# Output of a DFT surrogate

- Mg6Al2Fe3C18N2O18 (P-1): ML-r²SCAN hole effective mass m$_h$* 30 m0
- Cd$_2$Fr$_2$S$_3$ (No. 12): ML-r2SCAN+rVV10 hole effective mass m$_h$* 1.3 m0